Estimated by a model fitted to DFT

Task: estimate the ML-HSE06 hybrid DFT result for W migration by the interstitial mechanism in HfO2 (Pca21) (polar orthorhombic, charge +3).
Answer: migration barrier 3.2 eV